Machine-learning estimates, not calculations

ML-predicted r²SCAN+rVV10 run on CuZn(110) in contact with TiAl-terminated antiperovskite-type Ti3AlN(111) (remark: this method has passed no lab check, and failed one on pairs that react) finished: work of separation (WoS) = 3.3 J m-2
ML-predicted r²SCAN+rVV10 run on YRh2(110) [Fd-3m] on top of Ni3B(010) [Pnma] finished: work of interfacial separation = 4.1 J m-2
ML-predicted r²SCAN+rVV10 run on CrB(010) [Cmcm] on top of Ta2B(101) [I4/mcm] finished: work of interfacial separation = 5.8 J m-2
ML-predicted r²SCAN+rVV10 run on Pt(001) in contact with TiSi2(010) (C49 type) (remark: this method has passed no lab check, and failed one on pairs that react) finished: work of separation (WoS) = 5.1 J m-2